Crystal & Symmetry & Case & Functional & Remark & Result \\
\hline
Re₂B(1 1 4) surface & I4/mcm & - & an ML model of the study of adsorption in HSE06 (starting from r2SCAN's structures) & - & HSE06 adsorption energy of H -0.9 eV \\
Sr₆BeSi₆O₁₈ & P1 & - & ML-r2SCAN & - & m_e* 0.8 m₀ \\
Y₄SiSe₃ & P1 & - & ML-HSE06 & - & estimated VBM–CBM gap 0.0 eV \\
Pb₃RuSbSiSe₂Br & P4/nmm & - & ML-r2SCAN+rVV10 & - & modulus of rigidity 26 GPa \\
K₂AuAlAs₂ & Ibam & - & ML-HSE06 & - & estimated VBM–CBM gap 0.9 eV \\
TlCuPO₄ & C2/c & - & ML-PBEsol+U & - & static relative permittivity 12 \\
YGa₂/GaAs (110) contact & - & - & ML-r2SCAN with HSE06 band edges & this method failed a lab check & n-type SBH 0.5 eV \\
GeSi₂ & I4/mmm & - & ML-r2SCAN, quasi-harmonic to first order & - & direction-averaged linear expansion coefficient α_L(300 K) computed with the r2SCAN functional 4 ppm/°C \\
NdPdSbO6 & P-31c & (0001) surface, from the bulk band edges & ML-r2SCAN & 4f levels left out & valence band maximum below the vacuum level 4.8 eV \\
Nd₃AsS₃ & Cm & - & ML-r2SCAN+rVV10 & - & lattice contribution to the thermal conductivity at 300 K (directional average, single isotope per element, r2SCAN + BTE) 2.8 W/m·K \\
Y₂Pt₂Bi & P4/mbm & - & ML-r2SCAN & - & estimated VBM–CBM gap 0.0 eV \\
Mg₂CdZn₂Te₅ & I-4m2 & Tc substitutional on Zn & ML-HSE06 & further charges may be stable & acceptor level (-1/0) above E_v 1.9 eV \\
PtSiSb₂ & P2₁/c & - & ML-r2SCAN & - & E_f -0.3 eV/atom \\
amorphous Si55Ta12Hf33 & - & - & ML-r2SCAN+rVV10 & a learned potential made the glass & Young's modulus (Y) 155 GPa \\
amorphous Hf37Ta24Bi23Zr16 oxide & - & - & ML-r2SCAN+rVV10 & a learned potential made the glass & energy of formation -3.1 eV/atom \\
LaAs & Fm-3m & (110) surface & ML-r2SCAN+rVV10 & - & electron work function 3.6 eV \\
ordered Ba₀.₅Sr₀.₅S & R-3m & - & ML-r2SCAN+rVV10 & - & hole mass 1.0 m₀ \\
BiYO3 & P21/c & - & ML-r2SCAN & - & ε_∞ 4.7 \\
InGaAs (In fraction 0.8125)/In₀.₂₅Al₀.₇₅As₀.₇₅Sb₀.₂₅ interface on In₀.₇₅Al₀.₂₅As(001) & - & - & ML-HSE06+SOC & this method failed a lab check & VBO (In₀.₈₁₂₅Ga₀.₁₈₇₅As − In₀.₂₅Al₀.₇₅As₀.₇₅Sb₀.₂₅) 0.1 eV \\
BaMg2Sb2 & P-3m1 & Se on Sb's site & ML-HSE06 & further charges may be stable & donor level (0/+1) above E_v 1.3 eV \\
GeS monolayer/MoSi₂ (110) & - & - & ML-r2SCAN+rVV10 with HSE06 band edges & this method failed a lab check & n-type SBH 0.9 eV \\
trirutile nickel tantalate & - & - & ML-HSE06 & - & ε_∞ 4.7 \\
a-S-B-Si-Ge (36 at.% B, 10 at.% Si and 4 at.% Ge, balance S) & - & - & an ML model of a learned potential & - & mass density ρ_m 2.4 g cm⁻³ \\
ordered LaMg₂.₅Zn₂.₅ & Pmmm & - & ML-r2SCAN & - & E_f -0.2 eV/atom \\